Values estimated by a neural network for real and hypothetical materials (not simulated directly).

* orthorhombic Ca2CuMnN2 [No. 47]: ML-DFT (r2SCAN) reflectivity at the bottom of the spectral dip 27.4 %
* hexagonal Ca2Au3Ga4Te [No. 190]: ML-DFT (r2SCAN) ε_2^inter(2 eV) 16.2